According to ML-r2SCAN meta-GGA, Ba2Ca2Ge4As3Pt5 (P-4m2) has a mean atomic volume of 21.7 Å3/atom.